Ni$_{9}$Ge$_{2}$As in P4/mmm by ML-r2SCAN => CIELAB lightness 85.4
Y3Rh9Sn3Ge2 in P-62m by ML-r2SCAN => CIELAB lightness 77.1
Hf$_{16}$Si$_{3}$Os$_{12}$Au in Im$\bar{3}$m by ML-r2SCAN => CIELAB lightness 76.1
PtNi$_{2}$Al$_{9}$ in P6/mmm by ML-r2SCAN => CIELAB lightness 82.9
Mn$_{2}$Ga$_{5}$Fe$_{6}$Ir$_{4}$Rh$_{6}$ in I$\bar{4}$2m by ML-r2SCAN => CIELAB lightness 79.2
Hg$_{3}$Se$_{2}$S in Cmc2$_{1}$ by ML-r2SCAN+rVV10 => CIELAB lightness 61.1
BaBeCuGe$_{2}$ in I$\bar{4}$m2 by ML-r2SCAN => CIELAB lightness 71.6
Ag$_{5}$Sb in Cmm2 by ML-r2SCAN => CIELAB lightness 86.3
Sc$_{4}$Ir$_{3}$Hg$_{2}$ in R$\bar{3}$m by ML-r2SCAN => CIELAB lightness 76.3
Mg$_{4}$TaPd$_{5}$ in P4/mmm by ML-r2SCAN => CIELAB lightness 82.5
Fe$_{2}$Ni$_{2}$SnSb in R3m by ML-r2SCAN => CIELAB lightness 75.1
Ni$_{4}$SiAs in Cmcm by ML-r2SCAN => CIELAB lightness 79.3